# Machine-learning estimates for materials that may not exist (not first-principles results)

Migration of the oxygen interstitial in scandium indium oxide (Sc2InO) (space group Cmcm, No. 63) (path: the easiest) was studied in ML-r2SCAN on a learned potential's paths, where its migration barrier equals 1.21 eV.

Within ML-r2SCAN on a learned potential's paths, vacancy-mediated selenium self-diffusion in Chevrel-phase DyMo6Se8 (path: the easiest) is found to have a migration barrier of 1.29 eV.

Nd migration by the interstitial mechanism in NdAlO3 (space group Pm-3m) (charge: 3, path: the easiest) was studied in ML-r2SCAN on a learned potential's paths, where its migration barrier equals 1.23 eV.

Within ML-r2SCAN on a learned potential's paths, migration of the zinc interstitial in TaZn intermetallic (space group I4_1md, No. 109) (path: the easiest) is found to have a migration barrier of 0.08 eV.

Vacancy-mediated calcium self-diffusion in calcium indium oxide (CaIn4O8) (space group P-1, No. 2) (ion charge: 2, path: the easiest) was studied in ML-r2SCAN+U on a learned potential's paths, where its migration barrier equals 2.07 eV.

Migration of the magnesium interstitial in zincblende MgTe (ion charge: 2, path: the easiest) was studied in ML-HSE06 on a learned potential's paths, where its migration barrier equals 0.75 eV.

Within ML-r2SCAN+rVV10 on a learned potential's paths, Te migration by the interstitial mechanism in HgCd3Te4 (space group C2/c) (path: the easiest) is found to have a migration barrier of 0.23 eV.

Within ML-HSE06 on a learned potential's paths, migration of the oxygen interstitial in actinium vanadium oxide (AcVO3) (space group P4_2/m, No. 84) (ion charge: -2, path: the easiest) is found to have a migration barrier of 0.38 eV.

Vacancy-mediated oxygen self-diffusion in Y6SO12 (space group R-3, No. 148) (ion charge: -2, path: the easiest) was studied in ML-r2SCAN on a learned potential's paths, where its migration barrier equals 1.02 eV.

V migration by the vacancy mechanism in VSb2O5 (space group Pnma) (charge: 3, path: the easiest) was studied in ML-HSE06 on a learned potential's paths, where its migration barrier equals 2.03 eV.

Vacancy-mediated oxygen self-diffusion in americium tantalum oxide (Am3TaO6) (space group P2_1/c, No. 14) (ion charge: -2, path: the easiest) was studied in ML-HSE06 on a learned potential's paths, where its migration barrier equals 0.90 eV.

Within ML-r2SCAN+U+rVV10 on a learned potential's paths, vacancy-mediated cadmium self-diffusion in cadmium chloride (CdCl2) (space group R-3m, No. 166) (ion charge: 2, path: the easiest) is found to have a migration barrier of 0.85 eV.

Migration of the nickel interstitial in niobium nickel selenide (NbNi3Se5) (space group Cm, No. 8) (path: the easiest) was studied in ML-r2SCAN+rVV10 on a learned potential's paths, where its migration barrier equals 0.56 eV.

Vacancy-mediated titanium self-diffusion in MgTiSiO5 (space group Cc, No. 9) (ion charge: 3, path: the easiest) was studied in ML-r2SCAN on a learned potential's paths, where its migration barrier equals 2.13 eV.

Within ML-r2SCAN+rVV10 on a learned potential's paths, migration of the lithium interstitial in lithium magnesium aluminum sulfide (LiMg2AlS4) (space group I-42m, No. 121) (ion charge: 1, path: the easiest) is found to have a migration barrier of 0.56 eV.

Within ML-HSE06 on a learned potential's paths, migration of the aluminum interstitial in copper zinc aluminum selenide (CuZn2AlSe4) (space group Cm, No. 8) (ion charge: 2, path: the easiest) is found to have a migration barrier of 0.70 eV.

Vacancy-mediated chromium self-diffusion in cesium silver chromium chloride (Cs2AgCrCl6) (space group Fm-3m, No. 225) (ion charge: 1, path: the easiest) was studied in ML-r2SCAN+U+rVV10 on a learned potential's paths, where its migration barrier equals 2.06 eV.

Within ML-r2SCAN on a learned potential's paths, vacancy-mediated boron self-diffusion in tungsten nickel boride (WNiB) (space group Cmcm, No. 63) (path: the easiest) is found to have a migration barrier of 1.44 eV.

Vacancy-mediated scandium self-diffusion in ScAsO4 (space group P2/c, No. 13) (ion charge: 3, path: the easiest) was studied in ML-HSE06 on a learned potential's paths, where its migration barrier equals 2.17 eV.

Vacancy-mediated tin self-diffusion in Mg5Sn4Bi intermetallic (space group P4/mmm, No. 123) (path: the easiest) was studied in ML-r2SCAN on a learned potential's paths, where its migration barrier equals 0.34 eV.

Within ML-HSE06 on a learned potential's paths, migration of the lanthanum interstitial in La5C3N (space group Pn-3, No. 201) (ion charge: 3, path: the easiest) is found to have a migration barrier of 0.61 eV.

Within ML-r2SCAN+rVV10 on a learned potential's paths, migration of the calcium interstitial in barium calcium arsenide (Ba2CaAs2) (space group Ibam, No. 72) (ion charge: 2, path: the easiest) is found to have a migration barrier of 0.57 eV.

Within ML-r2SCAN on a learned potential's paths, Hg migration by the vacancy mechanism in HgS (space group P63mc) (charge: 2, path: the easiest) is found to have a migration barrier of 0.65 eV.

Vacancy-mediated silver self-diffusion in silver zinc gallium selenide (AgZn2GaSe4) (space group I-42m, No. 121) (ion charge: 1, path: the easiest) was studied in ML-r2SCAN on a learned potential's paths, where its migration barrier equals 1.30 eV.

Within ML-r2SCAN+rVV10 on a learned potential's paths, Se migration by the vacancy mechanism in B8Se9 (space group R-3m) (path: the easiest) is found to have a migration barrier of 1.83 eV.

Vacancy-mediated oxygen self-diffusion in Ba2ZnB6O12 (space group P-1, No. 2) (ion charge: -2, path: the easiest) was studied in ML-HSE06 on a learned potential's paths, where its migration barrier equals 0.83 eV.

Vacancy-mediated barium self-diffusion in barium zirconium titanium sulfide (Ba8ZrTi7S24) (space group I4mm, No. 107) (ion charge: 2, path: the easiest) was studied in ML-r2SCAN on a learned potential's paths, where its migration barrier equals 2.12 eV.

Vacancy-mediated ruthenium self-diffusion in RuGa intermetallic (space group P6/mmm, No. 191) (path: the easiest) was studied in ML-r2SCAN on a learned potential's paths, where its migration barrier equals 2.05 eV.

Within ML-HSE06 on a learned potential's paths, Be migration by the interstitial mechanism in Be3(BH4)3(BS3) (space group Cmc21) (charge: 2, path: the easiest) is found to have a migration barrier of 0.72 eV.

Sr migration by the vacancy mechanism in Sr6PdCu (space group P-31c) (path: the easiest) was studied in ML-r2SCAN on a learned potential's paths, where its migration barrier equals 0.42 eV.

Within ML-r2SCAN on a learned potential's paths, vacancy-mediated oxygen self-diffusion in Li2VTeO6 (space group Pnn2, No. 34) (ion charge: -2, path: the easiest) is found to have a migration barrier of 0.75 eV.

Migration of the oxygen interstitial in barium calcium oxide (BaCa2O3) (space group Cmcm, No. 63) (path: the easiest) was studied in ML-r2SCAN on a learned potential's paths, where its migration barrier equals 0.87 eV.